Output of a DFT surrogate for possibly hypothetical materials (not first-principles results).

When orthorhombic LaUO₄ in Pbcn, No. 60 is calculated with ML-r2SCAN+U shifted to the HSE06 gap, the ideal solar cell efficiency for a 0.5 μm thick absorber with direct absorption only is 0.5 %.

When hexagonal ScIrGe in P-62m, No. 189 is calculated with ML-r2SCAN, the resistivity–mean free path product along the best axis is 6.81 ×10⁻¹⁶ Ω m².

We ran ML-r2SCAN+rVV10 on thallium magnesium trifluoride fluoroperovskite and found that its transverse acoustic velocity is 2.50 km s⁻¹.

When monoclinic Cd₂AsF₆ in C2/m, No. 12 is calculated with ML-r2SCAN+rVV10, the unscreened free-electron (Drude) plasma energy is 2.80 eV.

We ran ML-r2SCAN on Gd2Fe4Si2O13 in Cm and found that its CB1–CB2 separation within the CBM spin channel is 0.03 eV.

When tetragonal Y₂ScNi₆Ge₁₀ in P4₂/mmc, No. 131 is calculated with ML-r2SCAN, the Debye temperature (ΘD) is 384 K.

We ran ML-r2SCAN on hexagonal Ni₂Zn₃In in P6/mmm, No. 191 and found that its resistivity–mean free path product along the best axis is 8.0 ×10⁻¹⁶ Ω m².

When orthorhombic pentalithium gallate in Pmmn, No. 59 is calculated with ML-r2SCAN, the estimated aV (lowest direct gap) is -4.09 eV.

We ran ML-r2SCAN on orthorhombic Mg₂GeH₄ in Cmcm, No. 63 and found that its largest gap in the phonon spectrum is 682 cm^-1.

We ran ML-r2SCAN+rVV10 on triclinic Bi₁₄H₁₁S₃N₅O₁₁ in P-1, No. 2 and found that its cell volume per atom is 16.3 Å^3/atom.

When orthorhombic CrCu₂O₅ in Cmcm, No. 63 is calculated with ML-r2SCAN+U, the magnetic energy difference ΔE = E_other − EFM (lowest-energy other order) is -25 meV per magnetic atom.

When tetragonal Ti₃Ga₇ in P4/mmm, No. 123 is calculated with ML-r2SCAN, the net magnetization is 0.000 μB per atom.

We ran ML-r2SCAN on hexagonal LaWAg₂ in P6₃/mmc, No. 194 and found that its absorptive part of the interband relative permittivity at 2 eV is 18.6.

When triclinic B₁₄H₁₀O₄Sn in P-1, No. 2 is calculated with ML-r2SCAN+rVV10, the splitting of the top two valence bands is 0.031 eV.

We ran ML-r2SCAN on hexagonal Y₄Sc₄In₃SbN₈ in P-6m2, No. 187 and found that its absorptive part of the interband relative permittivity at 1.5 eV is 10.4.

We ran ML-optB86b-vdW on orthorhombic Pb₂Se₃ in C222, No. 21 and found that its mass density is 7.55 g/cc.

We ran ML-r2SCAN + SOC on monoclinic Zr(AsO₄)F in C2/m, No. 12 and found that its conduction band spin splitting parameter αc is 0.0000 eV Å.

We ran ML-HSE06 on monoclinic K₂CeMnSe₄ in P2/m, No. 10 and found that its estimated direct band gap is 1.31 eV.

When the Al₀.₆₂₅Ga₀.₃₇₅As₀.₁₈₇₅Sb₀.₈₁₂₅–GaSb heterointerface, pseudomorphic on InP(001) is calculated with ML-HSE06 + SOC, the estimated bandgap of Al₀.₆₂₅Ga₀.₃₇₅As₀.₁₈₇₅Sb₀.₈₁₂₅ is 1.21 eV.

When monoclinic Mg₈RuAg₂ in C2/m, No. 12 is calculated with ML-r2SCAN, the absorptive part of the interband relative permittivity at 1 eV is 39.4.

When monoclinic MgTeO₄ in P2/c, No. 13 is calculated with ML-r2SCAN+U, the stiffness coefficient c13 is 89 GPa.

When tetragonal Pd₆AlSb in P4/mmm, No. 123 is calculated with ML-r2SCAN, the elastic anisotropy index Aᵁ is 0.50.

When rhombohedral Al₃Sb₂Te₆Mo₄S₈ in R3m, No. 160 is calculated with ML-r2SCAN+rVV10, the vibrational free energy F_vib at T = 200 K is 18.7 meV per atom.

We ran ML-r2SCAN on Na6PdAu5 in Immm and found that its resistivity–mean free path product along the best axis is 15.8 ×10⁻¹⁶ Ω m².

When monoclinic CrFeNi₈ in C2/m, No. 12 is calculated with ML-r2SCAN, the Fermi-level spin polarization magnitude is 56.0 %.

We ran ML-r2SCAN shifted to the HSE06 gap on tetragonal LaMg₃P₃ in I-42m, No. 121 and found that its estimated offset of the absorption onset above the band gap is 0.507 eV.

We ran ML-r2SCAN on trigonal Zr₄Pd₆ZnNb in P-3m1, No. 164 and found that its cell volume per atom is 17.4 Å^3/atom.

We ran ML-r2SCAN on Ta2FePtAl2 in I-42d and found that its mean polar LO phonon energy is 37.5 meV.

When monoclinic Ba₂ZnGa₇ in C2/m, No. 12 is calculated with ML-r2SCAN, the resistivity–mean free path product along the best axis is 18.3 ×10⁻¹⁶ Ω m².

When MgRh2Al3 in Cmcm is calculated with ML-r2SCAN, the optical dielectric constant (real part, 633 nm) is -5.8.

When the triclinic SrFe(CO₃)₂(1-11) surface in P-1, No. 2 (from the bulk band edges) is calculated with ML-r2SCAN+U, the E_vac − E_CBM is 1.80 eV.

When tetragonal Ho₅In₃ in I4/mcm, No. 140 is calculated with ML-r2SCAN, the B/G is 2.07.